These calculated values have been blurred a little, so none is exact.

Next is In on Cd's site next to a vacancy of Cd in zinc-blende CdTe (F-43m), where approximate HSE06 puts the metastable trap depth E_c − E_t (+1/0) at 1.02 eV.
The approximate HSE06 metastable trap depth E_c − E_t (-1/-2) for a Cu_Ga-V_As pair in GaAs is -0.4 eV.
For a system consisting of a C_O-La_Zr pair in m-ZrO2, the approximate HSE06 metastable trap depth E_c − E_t (+2/+1) is about 2.3 eV.
The short answer is that the approximate HSE06 metastable trap depth E_c − E_t (0/-1) for a Mg_B-H_i pair in h-BN (P6_3/mmc) is 0.50 eV.
In approximate HSE06, the metastable trap depth E_c − E_t (0/-1) associated with a Sc_Zr-F_i pair in m-ZrO2 (remark: Sc_Zr–F_i(0) can rearrange into a lower defect; the host may rearrange around Sc_Zr–F_i(0); Sc_Zr–F_i can rearrange into a lower defect) is 3.48 eV.
If you need the metastable trap depth E_c − E_t (+3/+2) for a C_O-Ti_Al pair in corundum (Al2O3), approximate HSE06 gives about 5.65 eV.
The value we adopt for the approximate HSE06 metastable trap depth E_c − E_t (0/-1) of a Mg_Hf-Ti_Hf pair in monoclinic ordered Hf0.5Zr0.5O2 (Pc, an ordered alloy) is 4.2 eV.
The entry for an Al_Ga-Ga_i pair in GaN (remark: Al_Ga–Ga_i(+3) has rearranged away from the named sites) records the approximate HSE06 metastable trap depth E_c − E_t (+3/+2) as about 1.03 eV.
